Estimated by a model fitted to DFT

1. YB$_2$(11$\bar{2}$0) on a KHgF$_3$(110) substrate: ML-predicted r2SCAN+rVV10 (remark: this method failed a lab check: work of separation) work of interfacial separation 3.42 J m-2
2. CaPdF$_6$(01$\bar{1}$2) on a rhombohedral Ga$_2$O$_3$(0001) substrate: ML-predicted r2SCAN+rVV10 work of interfacial separation 0.6 J m-2
3. Pd$_2$Ge(10$\bar{1}$0) on a cubic TaN(100) substrate: ML-predicted r2SCAN+rVV10 work of interfacial separation 2.4 J m-2
4. K(110) on a Bi(01$\bar{1}$2) substrate: ML-predicted r2SCAN+rVV10 work of interfacial separation 0.77 J m-2
5. TiAl$_3$(001) on a SmSF(001) substrate: ML-predicted r2SCAN+rVV10 (remark: this method failed a lab check: work of separation) work of interfacial separation 2.05 J m-2
6. Li(111) on a SrCuAs(11$\bar{2}$0) substrate: ML-predicted r2SCAN+rVV10 (remark: this method failed a lab check: work of separation) work of interfacial separation 1.26 J m-2
7. Nb$_5$Si$_3$(110) on a Pd(100) substrate: ML-predicted r2SCAN+rVV10 work of interfacial separation 4.59 J m-2
8. I4/mmm SrGa4(101) on F-43m BN(110): ML-predicted r2SCAN+rVV10 (remark: this method failed a lab check: work of separation) work of interfacial separation 0.96 J m-2
9. LiPd(0001) on a Dy(10$\bar{1}$0) substrate: ML-predicted r2SCAN+rVV10 work of interfacial separation 3.07 J m-2
10. Au(001) bonded to SrMoO$_3$(110): ML-predicted r2SCAN+rVV10 (remark: this method has passed no lab check, and failed one on pairs that react) work of separation (WoS) 1.42 J m-2
11. Nb$_5$Ge$_3$(110) on an InTaO$_4$(010) substrate: ML-predicted r2SCAN+rVV10 (remark: this method failed a lab check: work of separation) work of interfacial separation 2.29 J m-2
12. Sr$_3$BiN(110) on a RuP$_2$(010) substrate: ML-predicted r2SCAN+rVV10 work of interfacial separation 1.18 J m-2
13. TaN(11$\bar{2}$0) [P$\bar{6}$m2] on a Ru$_2$Si(100) substrate: ML-predicted r2SCAN+rVV10 work of interfacial separation 4.52 J m-2
14. Ba$_3$SnO(110) on a tetragonal PbTiO$_3$(100) substrate: ML-predicted r2SCAN+rVV10 (remark: this method failed a lab check: work of separation) work of interfacial separation 1 J m-2
15. Pd(111) on an Y$_2$S$_3$(10$\bar{1}$) substrate: ML-predicted r2SCAN+rVV10 (remark: this method failed a lab check: work of separation) work of interfacial separation 1.27 J m-2
16. Ce(111) bonded to Hf-ended SrHfO$_3$(010): ML-predicted r2SCAN+rVV10 (remark: this method failed a lab check: a work of adhesion's change between two substrates) work of separation (WoS) 1.78 J m-2
17. R-3m Ca2Pt3O8(0001) on I-42m Cu2CdSiTe4(103): ML-predicted r2SCAN+rVV10 work of interfacial separation 0.53 J m-2
18. PrB$_6$(111) on a Cu$_3$Ge(100) substrate: ML-predicted r2SCAN+rVV10 work of interfacial separation 1.78 J m-2
19. Fm-3m TiC(100) on Pm-3m HfRu(100): ML-predicted r2SCAN+rVV10 work of interfacial separation 3.51 J m-2
20. Ni$_3$N(0001) on a CaZn$_2$P$_2$(0001) substrate: ML-predicted r2SCAN+rVV10 (remark: this method failed a lab check: work of separation) work of interfacial separation 2.39 J m-2
21. ZnTe(110) on a MnO(100) substrate: ML-predicted r2SCAN+rVV10 work of interfacial separation 0.42 J m-2
22. Ce(111) bonded to La-ended La$_2$SiO$_5$(010): ML-predicted r2SCAN+rVV10 (remark: this method failed a lab check: a work of adhesion's change between two substrates) work of separation (WoS) 1.42 J m-2
23. Pt$_3$Ge(101) on a BiNbO$_4$(010) substrate: ML-predicted r2SCAN+rVV10 (remark: this method failed a lab check: work of separation) work of interfacial separation 0.81 J m-2
24. Ba(110) on Al-ended LiAlO2(101) (γ-LiAlO2 structure): ML-predicted r2SCAN+rVV10 (remark: this method failed a lab check: a work of adhesion's change between two substrates) work of separation (WoS) 1.63 J m-2